Machine-learning estimates, not calculations

ML-predicted r²SCAN+rVV10 run on RuAl(110) on TaN-ended TaN(0001) (ε-TaN structure) (remark: this method has passed no lab check, and failed one on pairs that react) finished: work of separation = 2.77 J/m²
ML-predicted r²SCAN+rVV10 run on tin dioxide (110) (rutile type) covered by lanthanum(001) (remark: this method failed a lab check: a work of adhesion's change between two substrates) finished: work of separation = 3.47 J/m²
ML-predicted r²SCAN+rVV10 run on film of cubic iron(110) on hexagonal KSnAs(10-10) (remark: this method failed a lab check: work of separation) finished: work of separation = 1.51 J/m²
ML-predicted r²SCAN+rVV10 run on Pnma HfSi(210) on P6/mmm CoSn(10-10) finished: work of separation = 2.78 J/m²
ML-predicted r²SCAN+rVV10 run on film of tetragonal CoGa3(001) on cubic calcium selenide (100) (remark: this method failed a lab check: work of separation) finished: work of separation = 0.93 J/m²
ML-predicted r²SCAN+rVV10 run on C2/m Nb2Se(100) on Pnnm PtGe2(110) finished: work of separation = 1.57 J/m²
ML-predicted r²SCAN+rVV10 run on film of cubic terbium nitride (100) on tetragonal tin(IV) fluoride (001) finished: work of separation = 1.3 J/m²
ML-predicted r²SCAN+rVV10 run on film of hexagonal zirconium(0001) on trigonal IrGe4(10-10) finished: work of separation = 3.58 J/m²